Estimates for ideal, clean interfaces

crystal, method, remark, work of separation W_sep [J m-2]
cubic Mg2Sn(111) with a TiSi2(010) (Cmcm) overlayer, ML-r²SCAN+rVV10, this method failed a lab check: work of separation, 1.51
cubic SrCl2(110) with a polar orthorhombic ZrO2(100) overlayer, ML-r²SCAN+rVV10, -, 0.68
hexagonal Sc2O2S(0001) with a monoclinic HgCdO2(010) overlayer, ML-r²SCAN+rVV10, -, 0.81
orthorhombic AlGaN2(100) [wurtzite (11-20)] with an orthorhombic LaGaO3(001) overlayer, ML-r²SCAN+rVV10, -, 2.29
hexagonal MoTe2(0001) with a hexagonal Ru7B3(11-20) overlayer, ML-r²SCAN+rVV10, this method failed a lab check: work of separation, 1.53
hexagonal AuSn(10-11) with a CdI2-type PdTe2(0001) overlayer, ML-r²SCAN+rVV10, -, 0.94
Cu(001)/TiO2(100) (rutile structure) stack, ML-r²SCAN+rVV10, this method failed a lab check: a work of adhesion's change between two substrates, 0.92
face-centered cubic Al(100) with an orthorhombic FeAl6(001) overlayer, ML-r²SCAN+rVV10, -, 1.86
rhombohedral Ge4As2Te7(0001) with a tetragonal Ta5Si3(211) overlayer, ML-r²SCAN+rVV10, this method failed a lab check: work of separation, 2.25
trigonal MgCl2(0001) with an orthorhombic Zn2SnO4(101) [spinel (111)] overlayer, ML-r²SCAN+rVV10, -, 0.38
rhombohedral TlSbTe2(0001) with a bct In(110) overlayer, ML-r²SCAN+rVV10, this method failed a lab check: work of separation, 0.42
P63/mmc PtSn(10-11) on Pm-3m ZrRh3(100), ML-r²SCAN+rVV10, -, 3.41